The numbers that follow are not calculations or measurements: all are machine-learned estimates of what the specified method would give. Some random noise has been added.

For NiSi on SiGe(001) with Zn substituting for Si at the interface (remark: an idealized interface), we find the ML-estimated r2SCAN interface segregation energy to be -1.25 eV.
When the TiIr/Si(001) interface with an extra Hf atom between lattice sites (remark: an idealized interface) is treated with ML-estimated r2SCAN, the segregation energy (negative when the best interface site is more stable than a site inside the semiconductor) is about -3.18 eV.
The segregation energy (energy change on moving the dopant from inside the semiconductor to its most stable interface site) that ML-estimated r2SCAN assigns to the S interstitial at the interface of Si(110) with an overlayer of TaB (relaxed from COD 2310099) (remark: an idealized interface) is -1.8 eV.
Within ML-estimated r2SCAN, the bulk-to-interface transfer energy (dopant energy at the best interface site minus that in the semiconductor) for Se on the Ge sublattice at the Ge(001) face beneath a layer of HfSi$_2$ (C49) (remark: an idealized interface) comes to -3.8 eV.
At the ML-estimated r2SCAN level, the interface segregation energy (lowest-energy interface site minus semiconductor bulk site) for the In-on-Ge substitution at the Pt$_3$Si (cementite type)/Ge(111) interface (remark: an idealized interface) is -1.04 eV.
With ML-estimated r2SCAN, the segregation energy (minimum dopant energy over interface sites minus its energy within the semiconductor) for the Nb interstitial at the interface of Si(001) with an overlayer of Er$_5$Si$_3$ (remark: an idealized interface) is -2.0 eV.
For the best-site segregation energy for the RuO$_2$/Si(110) interface with the Mn interstitial (remark: an idealized interface), the ML-estimated r2SCAN value is about -0.4 eV.
Here the dopant segregation energy (positive if the dopant prefers the semiconductor interior to every interface site) for N substituting for Si at the interface that Si(110) forms with Er (remark: an idealized interface) is given by ML-estimated r2SCAN as about -3.3 eV.
We report the ML-estimated r2SCAN dopant segregation energy (best interface site relative to the semiconductor interior, negative if the interface is preferred) for a single Au interstitial at the plane of contact between Ni (fcc) and Si(001) (remark: an idealized interface) as about -3.32 eV.
In the ML-estimated r2SCAN description of P on a host lattice site at the interface between Ir (fcc) and Si(111) (remark: an idealized interface), the segregation energy per dopant atom is -1.1 eV.
For the minimum segregation energy (interface minus semiconductor interior, at the most favourable site) of an interstitial Zr atom at the boundary between Si(001) and a film of EuSi$_2$ (remark: an idealized interface), ML-estimated r2SCAN yields -2.28 eV.
Checked the ML-estimated r2SCAN segregation energy (minimum dopant energy over interface sites minus its energy within the semiconductor) for Mg on a host lattice site at an interface site in the Ti/Ge(110) stack (remark: an idealized interface) and got -1.6 eV.
In the case of the O interstitial at the interface of Si(001) with an overlayer of PtGe$_2$ (remark: an idealized interface), the interface segregation energy (lowest-energy interface site minus semiconductor bulk site) from ML-estimated r2SCAN is about -1.0 eV.
